1. ordered Ga0.2Al0.8Sb (Imm2), Sb-on-Al antisite defect (Sb_Al): ML-r2SCAN+rVV10 with HSE06 band edges (remark: further charges may be stable) (0/-) charge transition level above the VBM 1.51 eV
2. melt-quenched amorphous Ge–As–Te (15 at.% Ge, 25 at.% As and 60 at.% Te): an ML model of a learned potential mass density (ρ) 5.25 g/cc
3. PrFe4Si2 (Pnnm), Fe and Si on each other's sites, charge: 0: ML-DFT-r2SCAN formation energy of a close antisite pair 1.46 eV
4. melt-quenched amorphous SiBaAlZrOx (Si:Ba:Al:Zr = 46:30:13:11): ML-r2SCAN+rVV10 (remark: a learned potential made the glass) formation energy -3.23 eV per atom
5. Ge16H20CrO10 (P-1): ML-DFT-HSE06 estimated E_gap 2.30 eV
6. rhombohedral LaSb5O12(10-14) on a cubic SiGe(110) substrate: ML-r2SCAN+rVV10 with HSE06 band edges valence band offset of the film with respect to the substrate -3.23 eV
7. Ba10LiGe6B16Te7 (P6/mmm): ML-DFT-r2SCAN E_form -0.86 eV per atom
8. ScZr2Rh2 (Cmcm): ML-DFT-r2SCAN estimated E_gap 0.00 eV
9. rhombohedral zinc metatitanate (10-14) covered by cubic YMg(100): ML-r2SCAN+rVV10 (remark: this method failed a lab check) work per unit area to separate the interface into two free surfaces 2.76 J/m2
10. BaGa2Si2O8 (C2/c), Mg on Ga's site, in the growth that favours it most: ML-r2SCAN with HSE06 band edges (remark: further charges may be stable) formation energy for EF in the middle of the band gap 0.69 eV
11. LaErS3 (P21/m): ML-DFT-r2SCAN bulk modulus B0 78 GPa
12. Mg6AgGa (I4/mmm): ML-DFT-PBEsol room-temperature resistivity 7.7 μΩ·cm
13. Hf2Nb2SiC3 (Fm-3m): ML-DFT-r2SCAN G 128 GPa
14. amorphous As26Ga8Sb11Se55: ML-r2SCAN+D3 (remark: a learned potential made the glass) estimated bandgap energy with band tails omitted 1.60 eV
15. CaMg2InZn (I4mm): ML-DFT-r2SCAN E_form -0.25 eV per atom
16. melt-quenched amorphous As–Se (56 at.% As and 44 at.% Se): ML-r2SCAN+rVV10 (remark: a learned potential made the glass) mass density (ρ) 4.48 g/cc
17. La3MnGaS7 (P63): ML-DFT-HSE06 estimated E_gap 3.00 eV
18. In15WSe16S8 (Cm): ML-r2SCAN+rVV10 bulk modulus B0 16.9 GPa
19. LaZr4(CN2)2N5 (R3m): ML-DFT-r2SCAN E_form -1.34 eV per atom
20. YInHg6Rh2O12 (P-1): ML-DFT-r2SCAN static dielectric constant ε0 11.1
21. molybdenum(110) bonded to palladium monosilicide (011) (MnP structure): ML-r2SCAN+rVV10 (remark: this method failed a lab check) reversible work per unit area to separate the interface into two free surfaces 3.78 J/m2
22. Cs4Fe2O5 (P21/c): ML-r2SCAN+U and HSE06 ε∞ 3.34
23. Cs2RbBP2 (C2/m): ML-r2SCAN+rVV10 hole effective mass 2.02 m₀
24. titanium disilicide (010) [Cmcm]/α-GaF3(01-12) contact: ML-r2SCAN+rVV10 with HSE06 band edges (remark: this method failed a lab check) electron Schottky barrier 1.40 eV